At the ML-r2SCAN level, Al-doped Ir at 450 K shows a free energy of segregation to grain boundaries of -0.27 eV.
According to ML-r2SCAN, B-doped Pd at 900 K has a free energy of segregation to grain boundaries of -0.29 eV.